Predictions of a model fitted to DFT for real and hypothetical materials:

ML-r2SCAN+rVV10 with HSE06 band edges run on Pm-3m TiRu(110)/P-3m1 Pd3P2S8(0001) interface (remark: this method failed a lab check) finished: n-type Schottky barrier height = 0.9 eV
ML-HSE06 + spin-orbit coupling run on In0.25Ga0.75As0.6875Sb0.3125/In0.4375Ga0.5625As on GaSb(001) (remark: this method failed a lab check) finished: valence band lineup (first layer measured from the second layer) = 0.2 eV
ML-r2SCAN+rVV10 run on silicon-boron glass (45 at.% Si and 55 at.% B, mass density 2.251 g cm⁻³) (remark: a learned potential made the glass) finished: Young's modulus = 156 GPa
ML-r2SCAN+rVV10 run on Sb12H8I2CoN4Se2 [P-1] finished: conduction-band effective mass = 0.8 m_0
ML-r2SCAN+rVV10 run on monoclinic Rb6MnHg2Se6 [C2/m] finished: conduction-band effective mass = 0.4 m_0
ML-r2SCAN run on monoclinic La3Ir3Si [C2/m] finished: formation energy per atom = -0.9 eV per atom
ML-r2SCAN+rVV10 run on Ti0.69B0.31Ox glass (remark: a learned potential made the glass) finished: Young's modulus = 97 GPa
ML-r2SCAN run on Si0.47B0.23Na0.18P0.12Ox glass (remark: a learned potential made the glass) finished: ε_s = 4.6